{"formula": "Li2MgN2H2", "sg": "F222", "xc": "ML-r²SCAN", "ε_inf": 3.36}
{"formula": "RaThP2", "sg": "I41/amd, No. 141", "xc": "ML-r²SCAN", "ε_elec from r2SCAN": 11.6}